Machine-learning estimates, not calculations

zircon-type ZrSiO4, In substitutional on Si adjacent to an interstitial N atom (In_{Si}–N_{i}) by ML-predicted DFT-HSE06 (remark: shallow levels aren't counted) -> E_CBM - E(2−/3−) 1.13 eV
wurtzite AlN (P63mc), In substitutional on Al adjacent to a Si substitutional on Al (In_{Al}–Si_{Al}) by ML-estimated DFT-HSE06 (remark: shallow levels aren't counted) -> E_CBM - E(+/−) 0.26 eV
c-Si, substitutional As adjacent to substitutional Pd (As_{Si}–Pd_{Si}) by ML-estimated DFT-HSE06 (remark: shallow levels aren't counted) -> E_CBM - E(0/−) 0.12 eV
4H-SiC (P63mc), Au on C's site next to I on C's site by ML-estimated DFT-HSE06 (remark: shallow levels aren't counted) -> E_CBM - E(0/−) 0.34 eV
zinc blende Si0.5Ge0.5 (F-43m), Hf substitutional on Si adjacent to a Ru substitutional on Ge (Hf_{Si}–Ru_{Ge}), atomically ordered alloy by ML-DFT-HSE06 (remark: shallow levels aren't counted) -> E_CBM - E(0/−) 0.06 eV
rhombohedral LaAlO3 (R-3c), As on O's site next to Ga on La's site by ML-estimated DFT-HSE06 (remark: shallow levels aren't counted) -> E_CBM - E(−/3−) 0.47 eV
HfO2 (Pca21), Mg on Hf's site next to interstitial Fe by ML-estimated DFT-HSE06 (remark: shallow levels aren't counted) -> E_CBM - E(+/0) 3.58 eV
Si2N2O (Cmc21), S on O's site next to interstitial Be by estimated DFT-HSE06 (remark: shallow levels aren't counted) -> E_CBM - E(0/2−) 0.38 eV